# Machine-learning estimates for real and hypothetical materials (not first-principles results)

formula; symmetry; functional; interband ε2 (3 eV)
tetragonal CoZrMo₂; P4/mmm, #123; ML-r²SCAN; 22.9
orthorhombic Ho₂Ge₂Pb; Pnnm, #58; ML-r²SCAN; 16.5
tetragonal MgTa₄Ru₅; P4/mmm, #123; ML-r²SCAN; 25.9
monoclinic SrGa₂Co₂; P2₁/m, #11; ML-r²SCAN; 9.6
tetragonal CaDy₂Zn₄; I4/mmm, #139; ML-r²SCAN; 8.8
hexagonal Y₃PtSn₃Al₂; P-62m, #189; ML-r²SCAN; 16.5
TcFeIrTe; F-43m; ML-r²SCAN; 23.5
orthorhombic Y₂Mn₃Sn; Pmm2, #25; ML-r²SCAN; 11.3
monoclinic Mg₈Pd₂Pt; C2/m, #12; ML-r²SCAN; 6.68
orthorhombic Pt₂InSb; Pmn2₁, #31; ML-r²SCAN; 12.7
rhombohedral TmRhCuZn; R3m, #160; ML-r²SCAN; 10.4
Mn13Al5Fe2Ni2; I4/mmm; ML-r²SCAN; 15.3
orthorhombic CaAu₄Zn₈; Pmm2, #25; ML-r²SCAN; 8.8
monoclinic Ca₂Al₃Zn₄Au₆; C2/m, #12; ML-r²SCAN; 8.6
triclinic Mg₄Ag₂Zn₂Ge; P-1, #2; ML-r²SCAN; 11.3
cubic Co₃AgN; Pm-3m, #221; ML-r²SCAN; 11.1
tetragonal Ba₂RhIn₃Pb₄; P-4m2, #115; ML-r²SCAN; 12.5
trigonal Pt₂Ga₂Al; P-3m1, #164; ML-r²SCAN; 15.8
Sc3PbB; Pm-3m; ML-r²SCAN; 15.8
hexagonal YSb₂Au₈; P-6, #174; ML-r²SCAN; 12.4
hexagonal Pd₃In; P6₃/mmc, #194; ML-r²SCAN; 9.4
orthorhombic SrCoGe₂; Immm, #71; ML-r²SCAN; 10.5
monoclinic SnNiZrSe₃; P2₁/m, #11; ML-r2SCAN+rVV10; 11.9
rhombohedral Hf₄Sc₃NbSi₂₄; R3, #146; ML-r²SCAN; 21.8
tetragonal YCoAg₅; P4/mmm, #123; ML-r²SCAN; 8.4
Ta2Ag3As; R-3m; ML-r²SCAN; 14.4
hexagonal Zr₆MoBi₂; P-62m, #189; ML-r²SCAN; 16.7
MoPtN2; Amm2; ML-r²SCAN; 15.6
tetragonal Ba₂GaIn₃Sn₄; P-4m2, #115; ML-r²SCAN; 15.9
trigonal La₂Pd₇; P-3m1, #164; ML-r²SCAN; 15.8
monoclinic La₄GeSbS₂; P2/m, #10; ML-r2SCAN+rVV10; 8.0
Mg3Pd4Ga4; Immm; ML-r²SCAN; 8.6